LaSnO3F (P-62m, No. 189) was studied in ML-r2SCAN, where its static dielectric constant equals 15.5.
Within ML-r2SCAN, the (112) surface of ZrHfO4 (I41/amd) is found to have an E_surf of 1.06 J/m².
Fd-3m NdMg2(100) on C2/c YNbO4(22-1) was studied in ML-r2SCAN+rVV10 (remark: this method failed a lab check), where its work per unit area to separate the interface into two free surfaces equals 1.50 J/m².
a-Ti64Ca23La10W3 was studied in ML-r2SCAN (remark: a learned potential made the glass; the modulus is about 15% above a fully relaxed glass's), where its Young's modulus equals 41.1 GPa.
Within ML-r2SCAN+rVV10, Ti2ScN2 (Immm, No. 71) is found to have a G-modulus of 131 GPa.
a-Y55Co45 was studied in ML-r2SCAN (remark: a learned potential made the glass), where its volumetric mass density equals 5.56 g cm⁻³.
an a-Tb0.8Si0.2O1.16N0.29/gallium nitride gate stack was studied in ML-r2SCAN with hybrid band edges (remark: a learned potential made the glass; this method failed a lab check; 4f levels left out), where its conduction-band offset ΔEc (barrier for electrons) equals 1.56 eV.
Within ML-r2SCAN+rVV10, Nd(NH2SO3)3·2H2O (P-1, No. 2) (remark: 4f levels left out) is found to have an estimated Eg of 6.27 eV.